Machine-learned estimates follow: all values approximate what the named method would give, and none is a calculation or measurement. Some random noise has been added.

For the nearest-neighbour configuration of a single vanadium adatom and a vacancy on the S sublattice in ML MoS₂, the binding energy (neutral pair relative to its separate neutral parts, positive if bound) expected from surrogate HSE06 is 2.5 eV.
For the E_bind (neutral pair from neutral constituents, energy released on pairing) for the Si_O–Taᵢ pair in θ-Al₂O₃ (C2/m), the surrogate HSE06 value is about 4.5 eV.
Surrogate HSE06 puts the pairing energy (energy released on pairing) for neutral pair from neutral constituents for an interstitial Ni atom paired with an Al interstitial in theta-alumina at -0.12 eV.
The binding energy (positive = bound) for neutral pair from neutral constituents obtained with surrogate HSE06 for the rhenium-iron pair (Re_{In}–Fe_{In}) in CuAu-type In0.5Ga0.5As (long-range-ordered alloy) is 0.4 eV.
The surrogate HSE06 result for the binding energy E_b (positive = bound) for neutral pair from neutral constituents of Si on S's site next to interstitial Ag in zinc-blende ZnS (F-43m) is 3.0 eV.
The binding energy (positive if they attract) (between neutral defects) for a complex of a La-on-Ge substitution and a Br-on-O substitution in rutile germanium oxide (P4$_2$/mnm), according to surrogate HSE06, is about 3.4 eV.
As for Be on Zr's site next to Te on O's site in monoclinic ZrO2 (P21/c), the binding energy (positive if they attract) (between neutral defects) with surrogate HSE06 comes out at 3.76 eV.
Surrogate HSE06 predicts the E_bind (positive = bound) for neutral pair from neutral constituents for a vacancy of La next to interstitial S in hexagonal La2O3 (P-3m1) to be about 3.0 eV.
Result for a C substitutional on O paired with a Te substitutional on O (C(O)–Te(O)) in MgO (magnesia) (Fm-3m, #225), surrogate HSE06 level, binding energy E_b (positive = bound) for neutral defects: about 1.1 eV.
We report the surrogate HSE06 binding energy (energy released when two neutral defects form a neutral pair) for a defect pair in ML MoTe₂ with an adsorbed Zr atom next to one vanadium atom adsorbed on the sheet as 1.94 eV.
Going by surrogate HSE06, the complex binding energy for neutral pair from neutral constituents (energy cost of separating the pair) for Al on Hf's site next to interstitial N in HfO2 (Pca21) should be about 1.61 eV.
